Estimates for ideal, clean interfaces

Q: What does ML-predicted r2SCAN+rVV10 give for a Nb3Au(100) (Pm-3n)/V(100) (Im-3m) stack?
A: The work of separation is 4.5 J/m².

Task: estimate the ML-predicted r2SCAN+rVV10 result for a SrTiO3(100) (Pm-3m)/PbTe(110) (Fm-3m) stack.
Answer: work of separation 0.6 J/m²

Q: What does ML-predicted r2SCAN+rVV10 give for a Pt3Si(10-1) (C2/m)/FeBO3(10-11) (R-3c) stack (remark: this method failed a lab check: work of separation)?
A: The work of separation is 1.3 J/m².

Q: What does ML-predicted r2SCAN+rVV10 give for a CuInS2(110) (I-42d)/ZrSe3(001) (P21/m) stack?
A: The work of separation is 0.4 J/m².